Neural-network predictions for possibly hypothetical materials (not first-principles results)

Compound & Space group & System & Functional & Remark & Result \\
\hline
Ca$_{5}$In$_{2}$P$_{6}$ (calcium indium phosphide) & Pbam & V$_{P}$, at the defect's most favorable μ limit & ML-r²SCAN with HSE06 band edges & further charges may be stable & defect formation energy at mid-gap 0.93 eV \\
RbSrBi$_{2}$O$_{6}$ (rubidium strontium bismuth oxide) & P4/mmm & (001)-oriented surface & ML-r²SCAN+rVV10 & - & surface energy 0.90 J/m2 \\
CaHgZn2S4 & I-42m & Hg on Ca's site & ML-r²SCAN+rVV10 with HSE06 band edges & further charges may be stable & (0/-) charge transition level above the VBM 2.58 eV \\
C40H26Br2 & C2/m & - & ML-r²SCAN+rVV10 & - & estimated E$_{g}$ 2.42 eV \\
Cs$_{2}$KYF$_{6}$ (cesium potassium yttrium fluoride) & Fm$\bar{3}$m & (210)-oriented surface & ML-r²SCAN+rVV10 & - & IP 6.90 eV \\
CuAg2GaSe4 & I-42m & Cu and Ag on each other's sites, charge: 0 & ML-r²SCAN+rVV10 & - & E$_{f}$ (close antisite pair) -0.02 eV \\
KSnF3 & P212121 & Cl on F's site & ML-HSE & further charges may be stable & (+/0) charge transition level above the VBM 0.78 eV \\
Bi$_{2}$Se$_{2}$Te & R$\bar{3}$m & paired Te-on-Se and Se-on-Te antisites, charge: 0 & ML-r²SCAN+rVV10 & - & E$_{f}$ (close antisite pair) 0.14 eV \\